Surrogate-model predictions

Compound, Space group, Case, Functional, Result
As1 Ga1, -, Zn–Zr complex (ZnGa–ZrGa), surrogate DFT-HSE06, "E_bind (neutral pair from neutral constituents, positive if bound) 1.67 eV"
β-SiC, -, B–Ga complex (BSi–GaSi), estimated DFT-HSE06, "E_bind (B(Si)⁰ + Ga(Si)⁻¹ ⇌ (B(Si)–Ga(Si))⁻¹, positive if bound) 0.18 eV"
rhombohedral LaAlO₃, -, Ag–Na complex (AgAl–NaAl), ML-DFT-HSE06, "E_bind (Fermi level at the conduction band minimum, positive if bound) -0.56 eV"
m-HfO₂, -, K–Li complex (K(Hf)–Liᵢ), estimated DFT-HSE06, "E_bind (Fermi level at the conduction band minimum, positive if bound) 0.53 eV"
beta-Ga2O3, C2/m, Al on Ga's site next to Fe on Ga's site, estimated DFT-HSE06, "E_bind (Al(Ga)⁰ + Fe(Ga)⁻¹ ⇌ (Al(Ga)–Fe(Ga))⁻¹, positive if bound) 0.01 eV"
α-quartz SiO₂, -, Sr–vacancy complex (SrSi–VO), estimated DFT-HSE06, "E_bind (neutral pair from neutral constituents, positive if bound) 5.84 eV"
theta-Al2O3, C2/m, Ag on Al's site next to Ta on Al's site, surrogate DFT-HSE06, "E_bind (Ag(Al)⁻² + Ta(Al)⁺¹ ⇌ (Ag(Al)–Ta(Al))⁻¹, positive if bound) 1.28 eV"
ordered Hf₀.₅Zr₀.₅O₂, Pc, "Ga–Re complex (GaHf–ReHf), chemically ordered alloy", ML-predicted DFT-HSE06, "E_bind (Ga(Hf)⁻¹ + Re(Hf)⁻³ ⇌ (Ga(Hf)–Re(Hf))⁻⁴, positive if bound) -0.18 eV"
CuAu-I ordered In₀.₅Ga₀.₅As, P-4m2, "P–vacancy complex (PAs–VGa), chemically ordered alloy", ML-estimated DFT-HSE06, "E_bind (P(As)⁰ + V(Ga)⁻² ⇌ (P(As)–V(Ga))⁻², positive if bound) 0.23 eV"
BN, F-43m, As on N's site next to interstitial O, estimated DFT-HSE06, "E_bind (As(N)⁰ + Oᵢ⁻² ⇌ (As(N)–Oᵢ)⁻², positive if bound) 0.55 eV"
m-ZrO₂, -, Ca–Mn complex (CaZr–MnZr), surrogate DFT-HSE06, "E_bind (neutral pair from neutral constituents, positive if bound) 0.71 eV"
O1 Zn1, -, Cu–Re complex (CuZn–ReZn), surrogate DFT-HSE06, "E_bind (Cu(Zn)⁰ + Re(Zn)⁺³ ⇌ (Cu(Zn)–Re(Zn))⁺³, positive if bound) 0.14 eV"
zinc-blende Si₀.₅Ge₀.₅, -, "Be–P complex (BeSi–PSi), chemically ordered alloy", ML-predicted DFT-HSE06, "E_bind (neutral pair from neutral constituents, positive if bound) 1.68 eV"
wurtzite GaN, P63mc, interstitial K next to interstitial Ni, ML-predicted DFT-HSE06, "E_bind (neutral pair from neutral constituents, positive if bound) 0.17 eV"
cuprite (Cu₂O), -, Cd–In complex (CdCu–InCu), ML-estimated DFT-HSE06, "E_bind (Cd(Cu)⁺¹ + In(Cu)⁺¹ ⇌ (Cd(Cu)–In(Cu))⁺², positive if bound) -0.39 eV"
Si, -, Be–Pd complex (BeSi–PdSi), ML-estimated DFT-HSE06, "E_bind (Be(Si)⁻² + Pd(Si)⁺¹ ⇌ (Be(Si)–Pd(Si))⁻¹, positive if bound) 1.23 eV"